Machine-learning estimates, not calculations

estimated r²SCAN+rVV10 run on tetragonal Mn2Au(110)/orthorhombic YGe3(010) junction finished: work of separation = 2.46 J/m²
estimated r²SCAN+rVV10 run on bcc W(100)/fcc Rh(100) junction finished: work of separation = 5.87 J/m²
estimated r²SCAN+rVV10 run on Pm-3m HoHg(100) on C2/m CuAl(10-1) finished: work of separation = 2.98 J/m²
estimated r²SCAN+rVV10 run on hexagonal Zn(0001)/trigonal Rb2PtC2(10-10) junction (remark: this method failed a lab check: work of separation) finished: work of separation = 0.38 J/m²